Neural-network predictions for materials that may not exist (not first-principles results).

compound; symmetry; system; theory; surface energy γ [J/m2]
Y4As3; R-3m; (01-15) face; ML-r²SCAN; 0.83